# Properties predicted by machine learning for known or invented materials (not simulated directly)

According to ML-r2SCAN+rVV10 with HSE06 band edges, a TiSi₂(001) (Fddd) contact on tetragonal ZnSiAs₂(110) (remark: this method failed a lab check) has an n-type Schottky barrier height of 1.06 eV.
At the ML-r2SCAN+rVV10 with HSE06 band edges level, P42/mnm MoO2(100) on R-3 CaPdF6(01-12) (remark: this method failed a lab check) shows an n-type Schottky barrier height of 0.88 eV.
According to ML-r2SCAN+rVV10 with HSE06 band edges, a cubic SrHg(111) contact on tetragonal Ba₂PbO₄(001) (remark: this method failed a lab check) has an n-type Schottky barrier height of -0.16 eV.
According to ML-r2SCAN+rVV10 with HSE06 band edges, a cubic NiAl(110) contact on vacancy-ordered double perovskite Cs₂ZrCl₆(110) (remark: this method failed a lab check) has an n-type Schottky barrier height of 0.99 eV.
At the ML-r2SCAN+rVV10 with HSE06 band edges level, a cubic ZrB₁₂(111) contact on rhombohedral CdCl₂(0001) (remark: this method failed a lab check) shows an n-type Schottky barrier height of 1.14 eV.
According to ML-r2SCAN+rVV10 with HSE06 band edges, a Heusler Co₂MnGe(110) contact on cubic KZnF₃(100), lattice match 3 (remark: this method failed a lab check) has an n-type Schottky barrier height of 2.85 eV.
At the ML-r2SCAN+rVV10 with HSE06 band edges level, a tetragonal Zr₅Te₄(110) contact on hexagonal K₃P(10-10) (remark: this method failed a lab check) shows an n-type Schottky barrier height of 0.19 eV.
According to ML-r2SCAN+rVV10 with HSE06 band edges, a bcc Ta(110) contact on trigonal La₂O₂S(0001), lattice match 3 (remark: this method failed a lab check) has an n-type Schottky barrier height of 0.71 eV.
According to ML-r2SCAN+rVV10 with HSE06 band edges, a cubic CoSi(110) contact on α-Li₃N(10-10) (remark: this method failed a lab check) has an n-type Schottky barrier height of 0.54 eV.
At the ML-r2SCAN+rVV10 with HSE06 band edges level, a cubic ThN(100) contact on rhombohedral NaHF₂(01-12) (remark: this method failed a lab check) shows an n-type Schottky barrier height of 0.94 eV.
According to ML-r2SCAN+rVV10 with HSE06 band edges, a tetragonal Zr₃Te(100) contact on cubic CdSe(110) (remark: this method failed a lab check) has an n-type Schottky barrier height of -0.23 eV.
According to ML-r2SCAN+rVV10 with HSE06 band edges, a bcc Ta(110) contact on orthorhombic PbO(100) (remark: this method failed a lab check) has an n-type Schottky barrier height of 0.45 eV.
According to ML-r2SCAN+rVV10 with HSE06 band edges, a tetragonal Hf₃Te₂(001) contact on cubic K₂Pt(111) (remark: this method failed a lab check) has an n-type Schottky barrier height of 1.50 eV.
At the ML-r2SCAN+rVV10 with HSE06 band edges level, a fcc Ag(111) contact on tetragonal Ba₂ZrO₄(001) (remark: this method failed a lab check) shows an n-type Schottky barrier height of 2.16 eV.
According to ML-r2SCAN+rVV10 with HSE06 band edges, a cubic LaB₆(111) contact on β-NaN₃(01-12) (remark: this method failed a lab check) has an n-type Schottky barrier height of 2.21 eV.
At the ML-r2SCAN+rVV10 with HSE06 band edges level, a monoclinic NbSe₃(001) contact on rhombohedral GeTe(11-20) (remark: this method failed a lab check) shows an n-type Schottky barrier height of 0.70 eV.
According to ML-r2SCAN+rVV10 with HSE06 band edges, a cubic Fe(110) contact on monoclinic AlGa₃N₄(010) [wurtzite (11-20)] (remark: this method failed a lab check) has an n-type Schottky barrier height of 1.32 eV.
According to ML-r2SCAN+rVV10 with HSE06 band edges, a cubic RuAl(100) contact on cubic ZnS(110) (remark: this method failed a lab check) has an n-type Schottky barrier height of 1.43 eV.
At the ML-r2SCAN+rVV10 with HSE06 band edges level, a hexagonal Zn(0001) contact on orthorhombic In₄Se₃(010) (remark: this method failed a lab check) shows an n-type Schottky barrier height of 0.11 eV.
According to ML-r2SCAN+rVV10 with HSE06 band edges, a cubic YZn(100) contact on CaMg₂P₂(0001) (P-3m1) (remark: this method failed a lab check) has an n-type Schottky barrier height of 0.50 eV.
According to ML-r2SCAN+rVV10 with HSE06 band edges, a tetragonal MoO₂(100) contact on tetragonal MgF₂(101) (remark: this method failed a lab check) has an n-type Schottky barrier height of 4.05 eV.
According to ML-r2SCAN+rVV10 with HSE06 band edges, a cubic Ba₃SnO(100) contact on rhombohedral Sb₂Te₂Se(0001) (remark: this method failed a lab check) has an n-type Schottky barrier height of -0.28 eV.
At the ML-r2SCAN+rVV10 with HSE06 band edges level, Fm-3m NdTe(100) on Cmce P(010) (remark: this method failed a lab check; 4f levels left out) shows an n-type Schottky barrier height of 0.18 eV.
At the ML-r2SCAN+rVV10 with HSE06 band edges level, P-3m1 Ag2F(10-10) on Pnma PbTb2Se4(001) (remark: this method failed a lab check; 4f levels left out) shows an n-type Schottky barrier height of 1.39 eV.
According to ML-r2SCAN+rVV10 with HSE06 band edges, a hexagonal Nb₂AlC(0001) contact on rock-salt MgO(100) (remark: this method failed a lab check) has an n-type Schottky barrier height of 2.66 eV.
According to ML-r2SCAN+rVV10 with HSE06 band edges, a hexagonal MoC(10-10) contact on tetragonal Ga₂AsP(100) [zincblende (110)] (remark: this method failed a lab check) has an n-type Schottky barrier height of 0.59 eV.
According to ML-r2SCAN+rVV10 with HSE06 band edges, a FeB-type ZrGe(110) contact on hexagonal GdInO₃(11-20) (remark: this method failed a lab check; 4f levels left out) has an n-type Schottky barrier height of 0.14 eV.
At the ML-r2SCAN+rVV10 with HSE06 band edges level, a hexagonal Cd(0001) contact on cubic InP(111)A, lattice match 4 (remark: this method failed a lab check) shows an n-type Schottky barrier height of 0.58 eV.
According to ML-r2SCAN+rVV10 with HSE06 band edges, a hexagonal Hf(0001) contact on orthorhombic Pb₂OClF(010) (remark: this method failed a lab check) has an n-type Schottky barrier height of 0.84 eV.
According to ML-r2SCAN+rVV10 with HSE06 band edges, a D0a TaNi₃(001) contact on orthorhombic CaZrO₃(001) (remark: this method failed a lab check) has an n-type Schottky barrier height of 1.57 eV.
At the ML-r2SCAN+rVV10 with HSE06 band edges level, an orthorhombic V₂B₃(010) contact on rhombohedral MoS₂(0001) (remark: this method failed a lab check) shows an n-type Schottky barrier height of 0.54 eV.
At the ML-r2SCAN+rVV10 with HSE06 band edges level, a fcc Au(100) contact on cubic GaSb(110) (remark: this method failed a lab check) shows an n-type Schottky barrier height of 0.50 eV.